Estimates for ideal, clean interfaces

1. Gd3GaO6(110) with a CdCN2(01-12) overlayer: ML-r2SCAN+rVV10 W_sep 1.2 J/m^2
2. Fm-3m ScS(100) on Fd-3m Ca2Ta2O7(100): ML-r2SCAN+rVV10 (remark: this method failed a lab check: work of separation) W_sep 0.7 J/m^2
3. YScO3(001) with a HfTe3(001) overlayer: ML-r2SCAN+rVV10 (remark: this method failed a lab check: work of separation) W_sep 0.6 J/m^2
4. TaNi2(001) with an Ag2F(10-10) overlayer: ML-r2SCAN+rVV10 W_sep 2.6 J/m^2